Estimates for ideal, clean interfaces

| Crystal | Functional | Remark | Work of separation [J/m²] |
|---|---|---|---|
| YGe (111) grown on Gd2BiO2 (001) | estimated r²SCAN+rVV10 | - | 2 |
| Pm-3m TiIr3(100) on P6/mmm ScB2(11-20) | estimated r²SCAN+rVV10 | - | 5.1 |
| cesium hydride (110) grown on copper indium telluride (103) | estimated r²SCAN+rVV10 | - | 0.7 |
| molybdenum disilicide (110) grown on yttrium dodecaboride (100) | estimated r²SCAN+rVV10 | - | 3.2 |
| Cmcm CaAg(001) on I4/mcm TiSb2(110) | estimated r²SCAN+rVV10 | - | 1.6 |
| F-43m GaAs(100) on P4/nmm PbClF(001) | estimated r²SCAN+rVV10 | - | 0.5 |
| zirconium diboride (10-11) grown on rhodium silicide (111) | estimated r²SCAN+rVV10 | - | 3.5 |
| Fm-3m KCl(100) on P4/nmm SrHBr(001) | estimated r²SCAN+rVV10 | - | 0.3 |
| zinc diselenide (110) grown on hafnium trisulfide (001) | estimated r²SCAN+rVV10 | - | 0.3 |
| P63/mmc Tb(0001) on Pm-3m YZn(111) | estimated r²SCAN+rVV10 | - | 2.6 |
| gold (110) grown on titanium monosilicide (001) | estimated r²SCAN+rVV10 | - | 2.8 |
| R-3m PtCoO2(01-12) on Fm-3m YH2(111) | estimated r²SCAN+rVV10 | - | 2.9 |
| zinc cyanamide (100) grown on CaGeN2 (101) | estimated r²SCAN+rVV10 | - | 1.8 |
| Pd7Se4 (100) grown on MnPd (101) | estimated r²SCAN+rVV10 | - | 2.8 |
| molybdenum disilicide (001) grown on hafnium carbide (100) | estimated r²SCAN+rVV10 | - | 4.1 |
| Pnma Ir2Si(010) on C2/c Pd5B2(100) | estimated r²SCAN+rVV10 | - | 3.8 |
| Cmc21 Ge2ON2(110) on C2/c SnNb2O6(100) | estimated r²SCAN+rVV10 | - | 1.3 |
| palladium diarsenide (110) grown on niobium phosphide (101) | estimated r²SCAN+rVV10 | - | 2.8 |
| molybdenum trioxide (100) grown on sodium lutetium sulfide (10-14) | estimated r²SCAN+rVV10 | - | 0.7 |
| gold (001)/germanium dioxide (0001) (quartz structure) | estimated r²SCAN+rVV10 | this method failed a lab check: a work of adhesion's change between two substrates | 0.4 |
| dicobalt silicide (101) grown on V6Si5 (011) | estimated r²SCAN+rVV10 | - | 4.5 |
| zinc orthostannate (001) [spinel (100)] grown on Sr2In2O5 (100) | estimated r²SCAN+rVV10 | - | 2.6 |
| Cmcm CaSO4(001) on Cmce P(010) | estimated r²SCAN+rVV10 | - | 0.2 |
| cobalt (0001)/tin monoxide (001) (litharge type) | estimated r²SCAN+rVV10 | this method failed a lab check: a work of adhesion's change between two substrates | 1.8 |
| tantalum (100) grown on titanium diantimonide (101) | estimated r²SCAN+rVV10 | - | 3.3 |
| BaNb4O6 (100) grown on potassium zinc fluoride (100) | estimated r²SCAN+rVV10 | this method failed a lab check: work of separation | 2.1 |
| copper germanium telluride (101) grown on tetragonal hafnium oxide (101) | estimated r²SCAN+rVV10 | this method failed a lab check: work of separation | 0.8 |
| hafnium diboride (11-20) grown on tetragonal yttrium disilicide (001) | estimated r²SCAN+rVV10 | - | 2.9 |
| yttrium platinum antimonide (110) grown on barium stannate (110) | estimated r²SCAN+rVV10 | - | 1.9 |
| Ti5Se4 (100) grown on zinc selenide (110) | estimated r²SCAN+rVV10 | this method failed a lab check: work of separation | 0.3 |
| calcium (111) grown on Cr3C (011) | estimated r²SCAN+rVV10 | - | 2.4 |
| I4/mcm CuAl2(101) on Pnma BaCu2S2(001) | estimated r²SCAN+rVV10 | this method failed a lab check: work of separation | 2.2 |